Surrogate-model predictions

zinc-blende GaAs, Na on the Ga sublattice and substitutional Se on the As site on neighbouring sites | ML-HSE06 | neutral binding energy: 2.11 eV
monoclinic HfO2 (P21/c), substitutional Ba on the Hf sublattice paired with a Se_O substitution | ML-predicted HSE06 | binding energy (positive if they attract) (between neutral defects): 2.68 eV
3C-SiC, nearest-neighbor pair of sulfur replacing a carbon atom and phosphorus in place of one silicon atom | ML-estimated HSE06 (remark: shallow levels aren't counted) | ε(+2/+1) above the valence band maximum: 1.59 eV
Si (Fd-3m), Hf_Si–V_Si pair with charge +1, diamond-cubic | ML-predicted r2SCAN | kinetic barrier to long-range diffusion: 2.41 eV